Formula & Space group & System & Theory & Work function φ [eV] \\
\hline
Sb5Pt2 & C2/c & (11-1) surface & ML-r2SCAN meta-GGA & 4.66 \\